Machine-learning estimates, not calculations

formula & system & method & result \\
\hline
4H-SiC & As on the C site next to a Zn atom occupying a C site & ML-predicted HSE06 & fixed-charge binding energy (q = 0) 0.51 eV \\
monoclinic HfO2 & single Nb atom replacing Hf as a nearest neighbour of one Ta atom in place of a host Hf atom & surrogate HSE06 & fixed-charge binding energy (q = -1) 0.14 eV \\